According to ML-r2SCAN, LaYAg2Sn2 (P3m1) has a reflectance (650 nm) of 57.5 %.
According to ML-r2SCAN, Ca2VZn4Ni4 (Fm-3m) has a reflectance (650 nm) of 61.8 %.
At the ML-r²SCAN+rVV10 level, ScZrSe3 (C2/m) shows a reflectance (650 nm) of 23.4 %.
According to ML-r2SCAN, YAl18Ru10Pt3 (I-42d) has a reflectance (650 nm) of 48.2 %.
According to ML-r2SCAN, V6SnP (Pm-3) has a reflectance (650 nm) of 61.6 %.
According to ML-r2SCAN, Co3PdZn2 (Cmmm) has a reflectance (650 nm) of 63.2 %.
At the ML-r2SCAN level, V8CrMn2 (C2/m) shows a reflectance (650 nm) of 58.6 %.
At the ML-r2SCAN level, Sr3Ni2Au3 (Cmcm) shows a reflectance (650 nm) of 53.3 %.
At the ML-r2SCAN level, HfFeNi6 (P4/mmm) shows a reflectance (650 nm) of 64.4 %.
At the ML-r2SCAN level, Os2Pd2Ga (Immm) shows a reflectance (650 nm) of 64.7 %.
According to ML-r²SCAN+rVV10, La8As3SeS4 (R-3m) has a reflectance (650 nm) of 10.9 %.
According to ML-r2SCAN, La5MgCu4Sn7Pd4 (R3m) has a reflectance (650 nm) of 49.5 %.
According to ML-r2SCAN, Y35Ta2Cu14As8 (I4/mcm) has a reflectance (650 nm) of 52.3 %.
At the ML-r2SCAN level, Hf3GeAg (Cmcm) shows a reflectance (650 nm) of 53.6 %.
At the ML-r2SCAN level, BaGa2Au (Cmcm) shows a reflectance (650 nm) of 52.8 %.
At the ML-r2SCAN level, Ni2SnBRu2 (P-62c) shows a reflectance (650 nm) of 56.7 %.
At the ML-r²SCAN+rVV10 level, AgS2GeTe4 (P2/m) shows a reflectance (650 nm) of 62.1 %.
At the ML-r2SCAN level, BaMg2In2 (I4/mmm) shows a reflectance (650 nm) of 59.7 %.
At the ML-r2SCAN level, Ca2Pd3GeSi4 (P-4m2) shows a reflectance (650 nm) of 57.5 %.
At the ML-r2SCAN level, MgAl2Sn2 (P4/mbm) shows a reflectance (650 nm) of 76.0 %.
At the ML-r2SCAN level, Er3AlIn2Fe2Ni4 (R-3m) shows a reflectance (650 nm) of 56.8 %.
At the ML-r2SCAN level, Cs3La4Y5Al18In2 (Pmm2) shows a reflectance (650 nm) of 54.9 %.
At the ML-r2SCAN level, Y4Zn21Pd2W3 (P4/mmm) shows a reflectance (650 nm) of 59.7 %.
According to ML-r2SCAN, Rh4GeAs3 (Pm) has a reflectance (650 nm) of 50.4 %.
At the ML-r²SCAN+rVV10 level, V2CS2 (R-3m) shows a reflectance (650 nm) of 43.9 %.
At the ML-r2SCAN level, Au6GaSn2 (C2/m) shows a reflectance (650 nm) of 73.6 %.
At the ML-r2SCAN level, Ba3Zn2Sb2Pd4Au7 (C2/m) shows a reflectance (650 nm) of 55.0 %.
According to ML-r2SCAN, BaAlZnIn6Mo (R3m) has a reflectance (650 nm) of 61.7 %.
At the ML-r2SCAN level, Zr3MgN (Pm-3m) shows a reflectance (650 nm) of 48.2 %.
At the ML-r2SCAN level, ZrTa4S8 (P63/mmc) shows a reflectance (650 nm) of 37.7 %.
According to ML-r2SCAN, Sc3ZnAl2 (P4/mmm) has a reflectance (650 nm) of 58.9 %.
At the ML-r2SCAN level, Sc3Pt2Mg7 (R-3m) shows a reflectance (650 nm) of 56.9 %.